Formula	Space group	System	Functional	Formation energy [eV]
Dy(SO3)I	Pnma	neutral Dy vacancy, Dy-rich	ML-r2SCAN	13.00
La	Fm-3m, cubic	neutral La vacancy, La-rich growth conditions	ML-r2SCAN	1.42
RuP	P-6m2, hexagonal	neutral Ru vacancy, Ru-rich growth conditions	ML-r2SCAN	1.64
ZnPt2Fe	P4/mmm, tetragonal	neutral Fe vacancy, Fe-rich growth conditions	ML-r2SCAN	1.07
ZnTi	P4/nmm, tetragonal	neutral Ti vacancy, Ti-rich growth conditions	ML-r2SCAN	2.10
PtSiS	R3m, rhombohedral	neutral Pt vacancy, Pt-rich growth conditions	ML-r2SCAN	3.69
AgZnVO4	Pnma	neutral O vacancy, O-rich	ML-r2SCAN	3.81
RaInBO3F2	P63/m, hexagonal	neutral Ra vacancy, Ra-rich growth conditions	ML-r2SCAN	11.79
Ho3Al5O12	Ia-3d	neutral O vacancy, O-rich	ML-r2SCAN	6.98
Cu7Ni3	C2/m, monoclinic	neutral Ni vacancy, Ni-rich growth conditions	ML-r2SCAN	1.08
Ni5Li2O6	R-3m, rhombohedral	neutral O vacancy, O-rich growth conditions	ML-r²SCAN+U	4.59
WNa5SbS8	P-4, tetragonal	neutral Na vacancy, Na-rich growth conditions	ML-r²SCAN+rVV10	3.44
BiCaBa2O6	R-3, rhombohedral	neutral O vacancy, O-rich growth conditions	ML-r2SCAN	-0.29
Bi4In2Sr3	Pnnm, orthorhombic	neutral Sr vacancy, Sr-rich growth conditions	ML-r²SCAN+rVV10	3.32
Co2YSiP	P-1, triclinic	neutral P vacancy, P-rich growth conditions	ML-r2SCAN	3.80
La3Mg7Pt4	C2/m	neutral La vacancy, La-rich	ML-r2SCAN	2.73